Task: estimate the ML-r²SCAN+D3 result for amorphous As27In16Te52S5 (remark: a learned potential made the glass).
Answer: predicted gap without tail states 1.1 eV